Q: What does ML-r²SCAN+rVV10 give for tin arsenide (Sn2As) (space group P6122)?
A: The ε2^inter(1 eV) is 47.

Task: estimate the ML-r2SCAN result for Hf4TaTi8Ag3W2 (space group Amm2).
Answer: ε2^inter(1 eV) 46